A fitted model's guesses for possibly hypothetical materials:

[ML-HSE] K₃InSb₂S₆ [P1̄]: electronic contribution to the dielectric constant = 4.97
[ML-r²SCAN] PbMgS₂ [R3̄m]: electronic dielectric permittivity εel (r2SCAN meta-GGA) = 8.3
[ML-HSE06, on the structure from r2SCAN+rVV10] CaCdSe2 [P2/m]: HSE06 electronic dielectric constant = 5.77
[ML-r²SCAN] Ba2GaNbO6 [P-3m1]: electronic contribution to the dielectric constant = 4.53